# Estimates from a network trained on simulations (not calculations)

Q: What does ML-DFT (r2SCAN) give for non-crystalline silicon yttrium oxynitride (Y/(Si+Y) = 0.32, N/(N+O) = 0.2) (remark: a learned potential made the glass)?
A: The energy of formation (E_form) is -2.78 eV per atom.

Task: estimate the ML-r2SCAN+U result for Ba₂ZnMoO₆ [R3̄m].
Answer: bulk modulus 120 GPa

Q: What does ML-r2SCAN+rVV10 give for the 1L ZrSe₂/Sb (011̄2) interface?
A: The unrelaxed work of separation W_sep is 0.36 J/m².

Task: estimate the ML-r2SCAN+rVV10 result for GdMgNi₃B [P6/mmm].
Answer: predicted band gap E_g 0.00 eV

Task: estimate the ML-r2SCAN+rVV10 result for Ti₂Ag₃MoAs₃S₃ [P1̄].
Answer: E_form -0.63 eV per atom

Q: What does ML-DFT (r2SCAN) give for Sr2PaAmO6 [R-3m]?
A: The E_form is -3.42 eV per atom.

Q: What does ML-DFT (r2SCAN) give for SiO₂/HfO₂ (amorphous, oxide dipole layer with Be/Sr = 75/25) (remark: a learned potential made the glass; this method failed a lab check; the HfO2 is largely crystalline)?
A: The V_th shift is -0.315 V.

Q: What does ML-DFT (r2SCAN) give for HfTiPd₄ [F4̄3m]?
A: The unscreened plasma frequency is 3.47 eV.

Task: estimate the ML-DFT (r2SCAN) result for CdTe (110) contacted by Er₃Si₅.
Answer: interface energy -0.04 J/m²

Q: What does ML-HSE06 with spin–orbit coupling give for In0.1875Ga0.8125As0.25Sb0.75/Zn0.5Cd0.5Se0.5625Te0.4375 on InAs(001) (remark: this method failed a lab check)?
A: The valence band offset ΔE_v (positive if lower in Zn₀.₅Cd₀.₅Se₀.₅₆₂₅Te₀.₄₃₇₅) is 0.94 eV.

Q: What does ML-DFT (r2SCAN) give for LaY₃ON₃(0001) [R3m]?
A: The work function Φ is 3.33 eV.

Task: estimate the ML-r2SCAN+rVV10 with HSE06 band edges result for the 1L α-In₂Se₃ (octahedral In down)/VN (100) interface (remark: this method failed a lab check).
Answer: n-SBH -0.50 eV

Q: What does ML-r2SCAN+rVV10 give for non-crystalline Ta₀.₅₈Al₀.₃₆Zr₀.₀₆O₂.₁₁ (remark: a learned potential made the glass)?
A: The formation energy relative to the pure elements is -3.12 eV per atom.

Q: What does ML-r2SCAN+rVV10 with HSE06 band edges give for Fm-3m KF(100) on P42/mnm TiO2(100)?
A: The valence band offset ΔE_v (positive if lower in TiO₂) is 0.19 eV.

Task: estimate the ML-BEEF-vdW, on RPBE's structures result for Bi₄Se₅S(101̄10) [R3̄m].
Answer: BEEF-vdW-computed energy of adsorption for CO -0.13 eV

Q: What does ML-r2SCAN+rVV10 give for Cs₂Nd₄O₇(101̄0) [P3̄1m] (remark: 4f levels left out)?
A: The ionization potential (IP) is 3.68 eV.